Estimates, from a fitted model

Each compound, then its ML-estimated Young's modulus [gigapascals]
Gd₂Zr₁.₉₇Sn₀.₀₃O₇: 218
TiC₀.₈₈₂Si₀.₀₉₈: 417
Im-3 CaTi4Cu3Se12: 77
Ga₀.₁Sb₁.₉Te₀.₀₀₆: 56
Ti₀.₃₅₆₄Zr₀.₀₀₃₆Ta₀.₄₃V₀.₂₁C: 502
B₀.₀₂Ga₀.₉₈As: 114
R32 GeZn₅: 87
Tl2Ga0.02Ge0.98Se3: 21.7
Imm2 Cu2Ga0.2Ge0.8Se3: 58
chromium dinitride (CrN₂): 602
P₀.₆As₀.₄: 55
Ta₀.₈₄V₀.₁₆C: 512
Pd₀.₉Mn₀.₁: 153
CuAlMgSe₃: 60
bismuth monoxide (BiO): 76
KH3Zr2Ge12O30: 108
Ce₀.₄La₀.₆CrGe₃: 128
Ta₀.₂₉₇Te₀.₀₃₃Fe₀.₄₅Al₀.₂₂: 283
Sn₂Mo: 166
Fe₂ZnTiSb₂: 130
Nb₁.₆Ga₁.₄: 240
Sm₀.₂₅Lu₀.₇₅MnSi: 158
Cr₀.₄Mn₀.₆Zn₃: 133
Ce3Cu2Ir13: 213